Estimated by a model fitted to DFT

When B on Hf's site next to interstitial H in m-HfO2 is calculated with ML-predicted HSE06, the binding energy of the complex formed via B_Hf(+1) + H_i(+1) → B_Hf–H_i(+2) is 0.85 eV.